Estimates, from a fitted model

Columns: ML-estimated Debye temperature [kelvins]; ML-estimated thermal conductivity [W/(cm K)]; ML-estimated volume per atom [Å^3]; ML-estimated polycrystalline bulk modulus [gigapascals]; ML-estimated heat of formation [eV/atom]
Pb1.85Bi0.15Pd: 158 0.143 23.4 75 -0.26
CoBi2Ba3O9: 291 0.0149 15.06 107 -2.05
Bi4B4Rh7: 242 0.130 15.36 144 -0.20
BiCo: 244 0.159 18.64 107 0.10
Al0.7In0.3Sb: 262 0.077 30.3 54 -0.22
TiNi2Sn0.4Ge0.6: 300 0.088 13.31 160 -0.53
La2.85Sc0.15Ni2Ga2N2.9: 296 0.106 16.49 115 -1.08
HoCo6Ge6: 463 0.162 13.68 164 -0.36